Machine-learning estimates, not calculations

* P63/mmc Pm(0001) on P63/mmc Ti3SiC2(0001): surrogate r²SCAN+rVV10 ideal work of separation (W_sep) 3.59 J/m^2
* monoclinic TaSe3 (001)/hexagonal NbAu2 (10-10): surrogate r²SCAN+rVV10 ideal work of separation (W_sep) 2.34 J/m^2
* tetragonal TaO2 (100)/tetragonal ZrAl3 (001): surrogate r²SCAN+rVV10 ideal work of separation (W_sep) 2.01 J/m^2
* ZrO2 (001) (baddeleyite structure)–La (001) interface: surrogate r²SCAN+rVV10 (remark: this method failed a lab check: a work of adhesion's change between two substrates) separation work 1.94 J/m^2